Worth remembering: Ba₀.₇₅Ca₂.₂₅ScTe₅ has an ML-estimated forbidden gap of 1.09 eV.